# Machine-learning estimates for known or invented materials

formula  theory  mass density [g/cc]
amorphous Si80La12Ta8 oxide  an ML model of a learned potential  3.05
amorphous SiO₂-Y₂O₃-Ta₂O₅-Al₂O₃ (molar ratio 52.9:20.6:14.7:11.8)  an ML model of a learned potential  4.43
amorphous Ge41Sc30Ti29 oxide  an ML model of a learned potential  3.87
amorphous Si₀.₆₇Mg₀.₃₃O₁.₁₉N₀.₃₂  an ML model of a learned potential  2.63